Machine-learning estimates, not calculations

1. Im-3m W(110) on a P-62m CaAgP(10-10) substrate: ML-predicted r2SCAN+rVV10 (remark: this method failed a lab check: work of separation) work per unit area to separate the interface into two free surfaces 3.3 J/m2
2. P6/mmm ZrB2(0001) on a Fm-3m Co2FeAl(100) substrate: ML-predicted r2SCAN+rVV10 work per unit area to separate the interface into two free surfaces 5.3 J/m2
3. I-42d AgInTe2(110) on a F-43m ScPdSb(110) substrate: ML-predicted r2SCAN+rVV10 work per unit area to separate the interface into two free surfaces 1.6 J/m2
4. Fm-3m SrF2(110) on a R-3m KHoS2(10-14) substrate: ML-predicted r2SCAN+rVV10 work per unit area to separate the interface into two free surfaces 0.8 J/m2
5. I4/mmm ZrAl3(001) on Fm-3m SrF2(110): ML-predicted r2SCAN+rVV10 (remark: this method failed a lab check: work of separation) work per unit area to separate the interface into two free surfaces 0.6 J/m2
6. I4/mmm ZrH2(112) on a P6_3/mmc CuS(0001) substrate: ML-predicted r2SCAN+rVV10 work per unit area to separate the interface into two free surfaces 2.5 J/m2
7. F-43m CdS(110) on a R-3c GaF3(01-12) substrate: ML-predicted r2SCAN+rVV10 work per unit area to separate the interface into two free surfaces 0.4 J/m2
8. P6_3/mmc PtSn(10-10) on a Pm-3m CoGa(110) substrate: ML-predicted r2SCAN+rVV10 work per unit area to separate the interface into two free surfaces 2.1 J/m2
9. P4_2/mnm TaO2(110) on a Fdd2 PtF4(010) substrate: ML-predicted r2SCAN+rVV10 (remark: this method failed a lab check: work of separation) work per unit area to separate the interface into two free surfaces 3.4 J/m2
10. I4/mmm Gd2BiO2(101) on a Pm-3m CoAl(110) substrate: ML-predicted r2SCAN+rVV10 work per unit area to separate the interface into two free surfaces 1.5 J/m2
11. Pm-3m ThTe(110) on a P6_222 NbSi2(10-10) substrate: ML-predicted r2SCAN+rVV10 work per unit area to separate the interface into two free surfaces 2.3 J/m2
12. Fm-3m NbC(100) on a P4/mmm NbIr(100) substrate: ML-predicted r2SCAN+rVV10 work per unit area to separate the interface into two free surfaces 3.4 J/m2
13. I4/mcm Zr2Ni(110) on P212121 ZnO2H2(001): ML-predicted r2SCAN+rVV10 (remark: this method failed a lab check: work of separation) work per unit area to separate the interface into two free surfaces 2.7 J/m2
14. Fm-3m Pt(111) on a P4_2/mnm TaO2(101) substrate: ML-predicted r2SCAN+rVV10 work per unit area to separate the interface into two free surfaces 3.7 J/m2
15. P4/mbm YB4(001) on a Fm-3m Th(100) substrate: ML-predicted r2SCAN+rVV10 work per unit area to separate the interface into two free surfaces 5.3 J/m2
16. Pm-3m TbMg(100) on a P4/nmm HfSiS(001) substrate: ML-predicted r2SCAN+rVV10 work per unit area to separate the interface into two free surfaces 1.9 J/m2